Surrogate-model predictions

According to ML-predicted r2SCAN+rVV10, a HgPo(110)/CaSe(100) stack (remark: this method failed a lab check: work of separation) has an interfacial work of separation of 0.5 J m-2.
According to ML-predicted r2SCAN+rVV10, a NdCd(100)/Mg(0001) stack has an interfacial work of separation of 1.5 J m-2.
At the ML-predicted r2SCAN+rVV10 level, an YPt2(110)/RbAgO(110) stack (remark: this method failed a lab check: work of separation) shows an interfacial work of separation of 1 J m-2.
According to ML-predicted r2SCAN+rVV10, a LaH2(110)/rhombohedral CuAlO2(01-12) stack (remark: this method failed a lab check: work of separation) has an interfacial work of separation of 1 J m-2.
At the ML-predicted r2SCAN+rVV10 level, a LaCuO3(01-12)/Os(10-11) stack shows an interfacial work of separation of 4.5 J m-2.
At the ML-predicted r2SCAN+rVV10 level, Pm-3m HfRu(111) on Fm-3m HgF2(111) (remark: this method failed a lab check: work of separation) shows an interfacial work of separation of 3.6 J m-2.
According to ML-predicted r2SCAN+rVV10, a hexagonal BN(0001)/AgScSe2(10-10) stack has an interfacial work of separation of 0.3 J m-2.
According to ML-predicted r2SCAN+rVV10, a Co2MnSn(100)/PdTe(0001) stack has an interfacial work of separation of 3.1 J m-2.
According to ML-predicted r2SCAN+rVV10, a KPrO2(10-14)/GeSe(001) stack has an interfacial work of separation of 0.5 J m-2.
At the ML-predicted r2SCAN+rVV10 level, a MgB2(10-11)/PdS(001) stack (remark: this method failed a lab check: work of separation) shows an interfacial work of separation of 2.3 J m-2.
According to ML-predicted r2SCAN+rVV10, a Hf(10-10)/AuSn4(110) stack has an interfacial work of separation of 2.9 J m-2.
According to ML-predicted r2SCAN+rVV10, a TiTc(100)/SrZnO2(001) stack (remark: this method failed a lab check: work of separation) has an interfacial work of separation of 2 J m-2.
At the ML-predicted r2SCAN+rVV10 level, Fm-3m ScSb(100) on Fm-3m LaMg3(100) shows an interfacial work of separation of 1.4 J m-2.
At the ML-predicted r2SCAN+rVV10 level, Be(0001) deposited on TiB(101) (remark: this method has passed no lab check, and failed one on pairs that react) shows an interfacial work of separation of 3.2 J m-2.
At the ML-predicted r2SCAN+rVV10 level, a V3Sn(100)/PtTe2(0001) stack shows an interfacial work of separation of 1.9 J m-2.
According to ML-predicted r2SCAN+rVV10, a cubic TaN(100)/Ir(110) stack has an interfacial work of separation of 4.5 J m-2.